Estimates, from a fitted model

For each compound: ML-estimated static permittivity; ML-estimated band gap [eV]
trigonal Ta2Cu4O9 (P-3c1, trigonal): 15.2 2.3
TbInBr6: 7.8 3.6
Ho3PrCa4S10: 15.2 2.7
Zn0.43Cu0.57O: 10.2 1.9
Ba2Nb0.95Ta0.05InLa0.036O6.05: 30.2 3.7
monoclinic Nb2ZrBaO8 (P2/c, monoclinic): 41.0 3.9
MoMn2Se3S12: 8.9 1.7
TiMn2TaO6: 24.7 1.9